Surrogate-model predictions

compound & symmetry & system & method & result \\
\hline
zinc-blende GaP & F-43m & nearest-neighbor pair of a K interstitial and substitutional S on the P sublattice & ML-estimated HSE06 & binding energy for E_F pinned at the conduction band's bottom -0.05 eV \\
quartz (SiO2) & P3221 & complex of germanium in place of one silicon atom and lithium on the silicon site & surrogate HSE06 & binding energy for all-neutral constituents 0.57 eV \\